Surrogate-model predictions for materials that may not exist (not first-principles results).

[ML-r²SCAN+rVV10 with HSE06 band edges] YSi₂ (101̄0) [P6/mmm] on K₂O (111) [Fm3̄m] (remark: this method failed a lab check): electron Schottky barrier = 2.53 eV
[ML-r²SCAN+rVV10 with HSE06 band edges] Gd₂BiO₂ (101) [I4/mmm] on MgWO₄ (111̄) [P2/c] (remark: this method failed a lab check; 4f levels left out): electron Schottky barrier = 0.35 eV
[ML-r²SCAN+rVV10 with HSE06 band edges] Cu (111) [Fm3̄m] on As₂O₅ (100) [P2₁2₁2₁] (remark: this method failed a lab check): electron Schottky barrier = 0.18 eV
[ML-r²SCAN+rVV10 with HSE06 band edges] YbHg (110) [Pm3̄m] on Cu₃TaSe₄ (100) [P4̄3m] (remark: this method failed a lab check): electron Schottky barrier = 0.57 eV
[ML-r²SCAN+rVV10 with HSE06 band edges] Pt₃Te₄ (0001) [R3̄m] on BiSe₂ (100) [C2/m] (remark: this method failed a lab check): electron Schottky barrier = 0.37 eV
[ML-r²SCAN+rVV10 with HSE06 band edges] NbP (001) [I4₁md] on AgI (111)B [F4̄3m] (remark: this method failed a lab check): electron Schottky barrier = 0.63 eV
[ML-r²SCAN+rVV10 with HSE06 band edges] Os (101̄0) [P6₃/mmc] on RbDyS₂ (0001) [R3̄m] (remark: this method failed a lab check; 4f levels left out): electron Schottky barrier = 2.93 eV
[ML-r²SCAN+rVV10 with HSE06 band edges] Pt₂Si₃ (0001) [P6₃/mmc] on SnO₂ (110) [P4₂/mnm] (remark: this method failed a lab check): electron Schottky barrier = -0.31 eV
[ML-r²SCAN+rVV10 with HSE06 band edges] TbHg (100) [Pm3̄m] on V₂Se₉ (110) [C2/c] (remark: this method failed a lab check; 4f levels left out): electron Schottky barrier = 0.56 eV
[ML-r²SCAN+rVV10 with HSE06 band edges] Zr (0001) [P6₃/mmc] on Tm₂O₃ (110) [Ia3̄] (remark: this method failed a lab check; 4f levels left out): electron Schottky barrier = 1.16 eV
[ML-r²SCAN+rVV10 with HSE06 band edges] Fm-3m Ag(110) on C2/c Al2Ge2O7(100) (remark: this method failed a lab check): electron Schottky barrier = 1.83 eV
[ML-r²SCAN+rVV10 with HSE06 band edges] Cmcm YGe3(010) on Fm-3m MgO(100) (remark: this method failed a lab check): electron Schottky barrier = 1.80 eV
[ML-r²SCAN+rVV10 with HSE06 band edges] TaSb₂ (001) [C2/m] on AlPO₄ (101̄0) [P3₁21] (remark: this method failed a lab check): electron Schottky barrier = 1.09 eV
[ML-r²SCAN+rVV10 with HSE06 band edges] C2/m CuAl(11-2) on Pmc21 AlInN2(100) [wurtzite (11-20)] (remark: this method failed a lab check): electron Schottky barrier = 0.59 eV
[ML-r²SCAN+rVV10 with HSE06 band edges] Rh (100) [Fm3̄m] on Bi₂O₂Te (103) [I4/mmm] (remark: this method failed a lab check): electron Schottky barrier = -0.31 eV
[ML-r²SCAN+rVV10 with HSE06 band edges] HoTl (110) [Pm3̄m] on MgO (100) [Fm3̄m], lattice match 2 (remark: this method failed a lab check; 4f levels left out): electron Schottky barrier = 1.99 eV